Rough figures, taken from calculations and perturbed at random

compound	symmetry	system	method	remark	result
monoclinic hafnium dioxide	P2_1/c	S_O-F_O associate	approximate hybrid DFT (HSE06)	F_O–S_O(+5) may not be converged; a level of F_O–S_O may be missing	binding energy (positive if they attract) (F_O(+1) + S_O(+4) → F_O–S_O(+5)) -0.85 eV
wurtzite gallium(III) nitride	-	Ge_Ga-Cd_Ga associate	approximate hybrid DFT (HSE06)	-	binding energy (positive if they attract) (Fermi level at mid-gap) 0.61 eV